Estimates, from a fitted model

# ML-estimated formation enthalpy [eV/atom]; ML-estimated modulus of rigidity [GPa]; ML-estimated Debye temperature [K]
CaIr₆ intermetallic: -0.16 150 341
GdSCl: -2.48 27 252
MgN: -0.69 77 710
CdH4SeO6: -1.06 14 292
SrCu₃Cl₈ (strontium copper chloride): -1.29 9 195
NbAl₂ intermetallic: -0.40 90 526
Ba₃Ga₄O₉ (barium gallium oxide): -2.64 32 315
Cd₁₂CsP₄As₃O₆: -0.74 27 218
Ba₁₅F₁₀P₁₀Sn: -2.41 23 239
Ba₂TaO₄ (barium tantalum oxide): -3.18 49 323
Cu₂MgP₂S₈: -0.56 19 295
orthorhombic In₂BeO₄ (indium beryllium oxide) (Pnma): -2.22 75 488
Co₅Si₂ (cobalt silicide): -0.36 80 470
Lu2Ru2O7: -2.46 90 449
La₆Ni₃Ir₂Pb₆ intermetallic: -0.61 29 191
BiCu₂Se₂ (bismuth copper selenide): -0.25 19 181
Ag₆CuO₄ (silver copper oxide): -0.24 12 159
orthorhombic Ta₀.₆V₁.₄H₀.₉₄ (tantalum vanadium hydride) (C222): -0.13 72 401
ZnH₆Br₂O₃: -1.08 10 242
Te2H10I4O5: -0.64 6.0 157
triclinic Te₀.₂Se₀.₈ (P1): -0.02 12 155
Li₃AgO₂ (lithium silver oxide): -1.56 38 443
BaCl₂H₁₂O₆: -1.31 10 296
Na₃Zn₂ intermetallic: 0.00 6.4 197